Surrogate-model predictions

1. tetragonal zirconia (ZrO2) (#137), Mn(i) migration, tetragonal, 3+ charge state: ML-predicted DFT (r2SCAN) migration barrier 2.08 eV